{"compound": "crystalline MoZn deposited on a-Al2O3, interfacial oxygen 4.5 nm⁻²", "method": "ML-r2SCAN", "remark": "a learned potential made the glass; this method failed a lab check", "effective work function [eV]": 5.0}
{"compound": "amorphous Si83Mo17 oxynitride with 32% N", "method": "ML-r²SCAN+rVV10", "remark": "a learned potential made the glass", "Young's modulus [GPa]": 113}